README: all listed values are machine-learned estimates of what the stated method would give and should not be cited as calculations or measurements. Some random noise has been added.

In the case of the Ag(111)/Ta-ended TaB2(0001) (aluminium diboride structure) boundary decorated with Cl impurities at 1.0e15 cm⁻² (remark: this method has passed no lab check, and failed one on pairs that react), the relaxed separation energy per unit area from ML-r2SCAN+rVV10 is about 0.4 J/m².
The table lists the ML-r2SCAN solute segregation energy (energy with the dopant at its preferred interface site less that with it in the semiconductor) for B at a site normally held by Si at the WSi2/Si(001) interface (remark: an idealized interface) as 0.0 eV.
For reference, the ML-HSE06 defect binding energy (pair and separate parts all uncharged, positive means bound) for the nearest-neighbour configuration of a single Ca atom replacing Ge and interstitial Au in Ge is 2.3 eV.
Using ML-HSE06, we find that the neutral-state binding energy for a pair of adjacent defects in polar orthorhombic HfO2 comprising the W_i defect and interstitial Pd is 1.3 eV.
If ML-r2SCAN+rVV10 is used for the Ni(111)/VN(110) (rock salt structure) interface with 8.4e14 atoms/cm² of Cl (remark: this method has passed no lab check, and failed one on pairs that react), the resulting work of separation after relaxation is 0.8 J/m².
In the ML-r2SCAN description of Re(0001) on Ta-ended CuAl2-type Ta2B(001) with 0.80 ML of Cl between them (remark: not checked against measurements), the relaxed adhesion energy (work per area to split the interface, minimized over which surface keeps the impurity) is 0.50 J/m².
Based on ML-r2SCAN, the relaxed work of separation (impurity left on the energetically preferred surface) for W(110) in contact with rock salt-type CaO(110) across an interface containing Ti at a coverage of 0.22 ML (remark: not checked against measurements) is estimated at 2.64 J/m2.
According to ML-r2SCAN+rVV10, the work of separation (relaxed, with the impurity staying on whichever surface gives the lower energy) for TeO2(101) (paratellurite structure) coated with Cu(111), with an amount of O equivalent to 0.19 ML at the boundary (remark: this method failed a lab check: a work of adhesion's change between two substrates) equals 0.72 J/m².
For the attachment energy (one extra neutral interstitial joining a neutral cluster, positive if bound) of Si containing the Li_i defect attached to the Te2V cluster, ML-HSE06 yields about 1.06 eV.
In the case of Nb substituting for W next to the B-on-W substitution in monolayer WS2, the neutral binding energy (referenced to the two isolated neutral defects, positive if pairing is favoured) from ML-HSE06 is about 1.14 eV.
The entry for a film of Sb(0001) on KCl(001) (rock salt structure) with 6.2 N atoms per square nanometre at the interface (remark: this method failed a lab check: a work of adhesion's change between two substrates) records the ML-r2SCAN+rVV10 work of separation (relaxed, with the impurity staying on whichever surface gives the lower energy) as 0.3 J/m2.
Density functional theory with ML-HSE06 puts the defect-pair binding energy (all species neutral, positive for attraction) for SiGe, ordered as zinc blende (the real alloy is random) containing one Na atom in an interstitial position and a single F atom replacing Ge as nearest neighbours at 1.46 eV.
As for Mo at an interstitial site at the Ge(110) face beneath a layer of Ti (remark: an idealized interface), the minimum segregation energy (interface minus semiconductor interior, at the most favourable site) with ML-r2SCAN comes out at about -2.4 eV.
As for an interface between amorphous Lu2O3 and Ge(001) containing the Se-on-Ge substitution (remark: an idealized interface; a learned potential made the glass), the solute segregation energy (energy with the dopant at its preferred interface site less that with it in the semiconductor) with ML-r2SCAN comes out at about -1.1 eV.
For substitutional As on the Zr site and a vacancy left by a missing Zr atom side by side in monoclinic ZrO2, ML-HSE06 gives the binding energy (cost of moving the two defects far apart, all species neutral) as 3.40 eV.
In the case of the 1NN complex of Ru occupying one Zn site with the Au_i defect in ZnO (P63mc), the pair binding strength (energy by which the neutral pair lies below its separate neutral constituents) from ML-HSE06 is about 1.79 eV.
For the Sn(100)/B-type pentoxide-type Nb2O5(111) interface with H at a coverage of 0.20 ML (remark: this method failed a lab check: a work of adhesion's change between two substrates), ML-r2SCAN+rVV10 gives the relaxed work of separation as 0.7 J/m2.
